These calculated values have been blurred a little, so none is exact.

At the approximate r²SCAN level, the migration barrier (in all three dimensions) for diffusion of interstitial lithium in zinc-blende ZnSe (q = +1) is 0.6 eV.
The approximate r²SCAN result for the segregation energy at the deepest site of Li in Mo at 600 K is about -0.85 eV.
System: In on Ge's site next to a vacancy of Ge in diamond-cubic Ge (Fd-3m); functional: approximate HSE; transition level above valence band (-1/-2): 0.1 eV.
Method: approximate HSE; property: binding energy (positive if they attract) (between neutral defects); structure: a substitutional silicon impurity at the germanium site neighboring a substitutional nitrogen impurity at the oxygen site (Si_Ge–N_O) in tetragonal GeO2; value: about 0.3 eV.
Property: transition level above valence band (+2/0); system: hydrogen in an interstitial position neighboring hydrogen in an interstitial position (H_i–H_i) in cubic diamond (C) (remark: at or just beyond a band edge in HSE06); approximate HSE value: 0.18 eV.
Approximate r²SCAN predicts the upper bound on the migration barrier (in all three dimensions) for diffusion of interstitial platinum in ordered ferroelectric Hf0.5Zr0.5O2 (q = +2) to be 3.3 eV.
According to approximate r²SCAN, the free energy of segregation to grain boundaries for F in Ru at 650 K equals -1.94 eV.
The short answer is that the approximate r²SCAN segregation energy (from the interior of GaN) for Se in place of N at the interface of AlN on GaN(0001) (2.85×10¹⁴ per cm²) is 0.1 eV.
In this work, the transition level above valence band (+3/+2) for a substitutional tin impurity at the silicon site neighboring a substitutional nitrogen impurity at the oxygen site (Sn_Si–N_O) in α-quartz SiO2 (remark: the host may rearrange around N_O–Sn_Si(+3); N_O–Sn_Si(+3) may not be converged; the host may rearrange around N_O–Sn_Si(+2)) at the approximate HSE level is about -0.07 eV.
The approximate HSE functional places the binding energy (positive if they attract) (Fermi level at mid-gap) for a substitutional titanium impurity at the hafnium site neighboring a substitutional strontium impurity at the hafnium site (Ti_Hf–Sr_Hf) in ordered Hf0.5Zr0.5O2 (Pc, No. 7, chemically ordered alloy) at about 0.28 eV.
Approximate r2SCAN+rVV10 with HSE06 band edges predicts the conduction offset (film less substrate) for P42/mnm FeGa3(101) on P-4m2 InGaSb2(112) [zincblende (110)] to be 0.52 eV.
The value we adopt for the approximate HSE06 with spin–orbit coupling electron barrier from the first layer into the second of the Cd0.5Mg0.5S0.625Te0.375/Hg0.625Mg0.375Se0.75Te0.25 interface, pseudomorphic on GaSb(001) is about -1.22 eV.
[approximate r²SCAN] The upper bound on the migration barrier (within the (2 0 -1) plane) for diffusion of interstitial nickel in θ-Al2O3 (q = 0) is about 2.40 eV.
The value we adopt for the approximate r2SCAN+rVV10 with HSE06 band edges hole barrier from the lower sheet into the upper of 1L-phosphorene/1L-ZrNI (remark: this method failed a lab check: barrier for holes) is about 0.35 eV.
The approximate HSE data give the metastable transition level below conduction band (-1/-2) for hydrogen in an interstitial position neighboring hydrogen in an interstitial position (H_i–H_i) in sapphire (Al2O3) as 2.7 eV.
